# Neural-network predictions for materials that may not exist

Within ML-r2SCAN+rVV10, BaCPb in P4/nmm is found to have a mean interband ε2 from 800 to 2500 nm of 12.
Within ML-r2SCAN meta-GGA, Au4Ga5Pd2 in P2/m is found to have a mean interband ε2 from 800 to 2500 nm of 51.